Estimated by a model fitted to DFT

A Ba dopant on a Hf site neighboring an interstitial Be atom (Ba$_{\mathrm{Hf}}$–Be$_{\mathrm{i}}$) in monoclinic HfO$_2$ was studied in surrogate HSE06 (remark: shallow levels aren't counted), where its (2+/0) CTL below the CBM equals 4.62 eV.
Within estimated HSE06, an In dopant on a Ga site neighboring an interstitial Fe atom (In$_{\mathrm{Ga}}$–Fe$_{\mathrm{i}}$) in α-GaN (remark: shallow levels aren't counted) is found to have a (3+/2+) CTL below the CBM of 3.07 eV.
Within estimated HSE06, an Al dopant on a B site neighboring a Fe dopant on a B site (Al$_{\mathrm{B}}$–Fe$_{\mathrm{B}}$) in hexagonal BN (remark: shallow levels aren't counted) is found to have a (+/0) CTL below the CBM of 4.66 eV.
Within ML-estimated HSE06, an In dopant on a Si site neighboring an interstitial O atom (In$_{\mathrm{Si}}$–O$_{\mathrm{i}}$) in beta-Si$_3$N$_4$ (remark: shallow levels aren't counted) is found to have a (+/0) CTL below the CBM of 5.63 eV.
Within ML-HSE06, a Re dopant on a La site neighboring an interstitial vanadium atom in A-type La$_2$O$_3$ (remark: shallow levels aren't counted) is found to have a (7+/5+) CTL below the CBM of 4.02 eV.
A Cd dopant on a Ge site neighboring an interstitial Fe atom (Cd$_{\mathrm{Ge}}$–Fe$_{\mathrm{i}}$) in α-quartz GeO$_2$ [P3$_1$21, #152] was studied in ML-HSE06 (remark: shallow levels aren't counted), where its (-/2-) CTL below the CBM equals 0.03 eV.
Si on Te's site next to Y on Zn's site in ZnTe [F-43m] was studied in ML-predicted HSE06 (remark: shallow levels aren't counted), where its (+/-) CTL below the CBM equals 1.87 eV.
A Fe dopant on an Al site neighboring a Fe dopant on an Al site (Fe$_{\mathrm{Al}}$–Fe$_{\mathrm{Al}}$) in α-Al$_2$O$_3$ [R-3c, #167] was studied in ML-HSE06 (remark: shallow levels aren't counted), where its (2+/+) CTL below the CBM equals 7.47 eV.
An Ag dopant on a C site neighboring a Ge dopant on a Si site (Ag$_{\mathrm{C}}$–Ge$_{\mathrm{Si}}$) in 4H-SiC [P6$_3$mc, #186] was studied in ML-estimated HSE06 (remark: shallow levels aren't counted), where its (2+/+) CTL below the CBM equals 2.75 eV.
A Na dopant on an Al site neighboring a N vacancy (Na$_{\mathrm{Al}}$–V$_{\mathrm{N}}$) in wurtzite AlN [P6$_3$mc, #186] was studied in estimated HSE06 (remark: shallow levels aren't counted), where its (2+/+) CTL below the CBM equals 5.17 eV.
Within ML-HSE06, Ni on Ga's site next to Zn on Ga's site in beta-Ga2O3 [C2/m] (remark: shallow levels aren't counted) is found to have a (2+/+) CTL below the CBM of 3.77 eV.
A Ca dopant on an Al site neighboring an interstitial Fe atom (Ca$_{\mathrm{Al}}$–Fe$_{\mathrm{i}}$) in B3 AlAs was studied in ML-predicted HSE06 (remark: shallow levels aren't counted), where its (+/0) CTL below the CBM equals 1.59 eV.
Cd on Hf's site next to Ga on Si's site in HfSiO4 [I41/amd] was studied in ML-HSE06 (remark: shallow levels aren't counted), where its (+/0) CTL below the CBM equals 6.93 eV.
A Ga dopant on a Cd site neighboring an I dopant on a Te site (Ga$_{\mathrm{Cd}}$–I$_{\mathrm{Te}}$) in zinc-blende CdTe [F-43m, #216] was studied in estimated HSE06 (remark: shallow levels aren't counted), where its (2+/0) CTL below the CBM equals 0.11 eV.
A Li dopant on a Ga site neighboring an interstitial Li atom (Li$_{\mathrm{Ga}}$–Li$_{\mathrm{i}}$) in zinc-blende GaP was studied in surrogate HSE06 (remark: shallow levels aren't counted), where its (0/-) CTL below the CBM equals 2.1 eV.
Ga on O's site next to interstitial Na in cubic Y2O3 [Ia-3] was studied in surrogate HSE06 (remark: shallow levels aren't counted), where its (2+/+) CTL below the CBM equals 2.86 eV.
F on O's site next to Mn on Mg's site in MgO [Fm-3m] was studied in ML-predicted HSE06 (remark: shallow levels aren't counted), where its (2+/+) CTL below the CBM equals 4.71 eV.